Machine-learning estimates, not calculations

surrogate hybrid DFT (HSE06) gives the (N(i)–N(i)) defect complex in monoclinic hafnia a binding energy of the complex for neutral pair from neutral constituents (positive = bound) of 1.87 eV.